Estimates for ideal, clean interfaces

compound	theory	interface separation energy [J m⁻²]
orthorhombic In4Te3(010)/cubic GaN(110) interface	ML-predicted r²SCAN+rVV10	0.7
tetragonal ThOS(001)/hexagonal SrP(10-10) interface	ML-predicted r²SCAN+rVV10	0.9